# Values estimated by a neural network for real and hypothetical materials (not calculations)

We ran an ML model of a dielectric-dependent hybrid with spin–orbit coupling on a LaGaO3/LaScO3 heterostructure (substrate: SrTiO3(001)) (remark: this method failed a lab check) and found that its electron barrier from the first layer into the second is 0.6 eV.
When amorphous B92H8 at 3.152 g/cm³ is calculated with ML-r²SCAN+rVV10 (remark: a learned potential made the glass), the formation energy is 0.3 eV/atom.
When the single-layer PtTe2/Ti2CCl2 interface is calculated with ML-r²SCAN+rVV10 with HSE06 band edges (remark: this method failed a lab check), the electron barrier is 0.8 eV.
When MoB2O6 (P1) is calculated with ML-r2SCAN meta-GGA, the predicted band gap is 3.0 eV.
When the vanadium iridium telluride VIr3Te12 (P4/mmm, #123) is calculated with ML-r2SCAN meta-GGA, the plasma frequency is 2.5 eV.
When the cerium cobalt silicide CeCo6Si4 (P-6m2, #187) is calculated with ML-r2SCAN meta-GGA, the energy of formation is -0.5 eV/atom.
When an Al0.3125Ga0.6875As0.9375P0.0625/In0.375Ga0.625As heterostructure (substrate: GaAs(001)) is calculated with ML-HSE06 with spin–orbit coupling (remark: this method failed a lab check), the electron barrier from the first layer into the second is -0.6 eV.
When a β-Al0.75In0.5Ga0.75O3/β-Al1.25In0.25Ga0.5O3 heterostructure (substrate: β-Y2O3(−201)) is calculated with an ML model of a dielectric-dependent hybrid with spin–orbit coupling (remark: this method failed a lab check), the electron barrier from the first layer into the second is 0.5 eV.